## Ti2CN [P4/mmm]
ML-r²SCAN results
average phonon wavenumber: 426 cm⁻¹

## RbGaTe2 [C2/c]
ML-r2SCAN+rVV10 results
average phonon wavenumber: 103 cm⁻¹